Surrogate-model predictions for known or invented materials (not first-principles results):

intermetallic SrZrPd2 (P4/mmm) by ML-DFT-r2SCAN → ρ × λ (worst axis) 22 ×10⁻¹⁶ Ω m²
strontium scandate (Cmcm) by ML-DFT-r2SCAN → largest phonon band gap 0 cm⁻¹
Ba18Ca3Sc16InRuRh (Immm) by ML-DFT-r2SCAN → net magnetic moment μ 0.00 Bohr magnetons per atom
manganese vanadium sulfide (Mn2VS6) (Cm) by ML-r²SCAN+rVV10 → highest spin moment in any atom-centred sphere 2.9 Bohr magnetons
PtO2(100)/ZnO(10-10) by ML-r²SCAN+rVV10 → minimum distance across the interface d_min 2.0 Å
intermetallic Sr2MgGa16 (R3m) by ML-DFT-r2SCAN → C11 82 GPa
cobalt magnesium sulfide (CoMgS2) (P-4m2) by ML-r²SCAN+rVV10 → longitudinal elastic wave velocity (v_l) 5.7 km s⁻¹
intermetallic RuTa6Nb (Amm2) by ML-DFT-r2SCAN → estimated band gap including spin-orbit coupling 0.0 eV
intermetallic AuIn8Pb2 (I4/mmm) by ML-DFT-PBEsol → density ρ 8.9 g/cm³
lithium mercury selenide (Li4Hg2Se6) (P-31m) by ML-DFT-HSE06 → net magnetic moment μ 0.00 Bohr magnetons per atom
CaGa2CuAg3N (I-4m2) by ML-DFT-r2SCAN → unscreened free-electron (Drude) plasma energy 4.7 eV
Al0.6875Ga0.3125As0.375Sb0.625/InxGa1−xAs (x = 0.625) heterostructure on InP(001) by ML-HSE06+SOC → estimated energy gap of Al0.6875Ga0.3125As0.375Sb0.625 1.4 eV
cobalt gold hafnium sulfide (CoAu2HfS4) (C2/c) by ML-HSEsol → density ρ 8.1 g/cm³
intermetallic TiTa8V (R-3m) by ML-DFT-r2SCAN → Im ε_inter at ħω = 1 eV 41
intermetallic Zr3PdPtZn3 (P-6) by ML-DFT-r2SCAN → real part of the dielectric function at 633 nm -3
Rb4V3Co2Au2O13 (Cc) by ML-r²SCAN+U shifted to the HSE06 gap → direct absorption onset at α = 10 μm⁻¹ 3.6 eV